formula, symmetry, system, functional, remark, result
NiZn in contact with GaAs(100), -, -, ML-r2SCAN, -, interfacial energy γ 0.99 J/m2
Al₃PTe₃, "C222₁, no. 20", carriers: holes, "ML-HSE06 with spin-orbit coupling where it matters, averaged at 300 K, over all directions", -, average hole effective mass (HSE06) 0.60 m₀
KSrBr₃, "R3̄, no. 148", -, ML-r2SCAN+rVV10, -, effective hole mass 6.2 m₀
Li4P2O7, Cm, -, ML-r2SCAN, -, electronic dielectric constant 2.33
monolayer PdS2 on TaN(100), -, -, ML-r2SCAN+rVV10 with HSE06 band edges, this method failed a lab check, barrier height Φ_Bn 0.97 eV
Gd2Ge2O7, Fd-3m, "neutral O vacancy, O-rich", ML-r2SCAN, -, E_form 5.35 eV
PrNb₃Co₈, "R3m, no. 160", -, ML-r2SCAN, -, G 62 GPa
bilayer of SiP₂S₆, -, -, ML-r2SCAN+rVV10, this method failed a lab check, separation energy per unit area 0.259 J/m2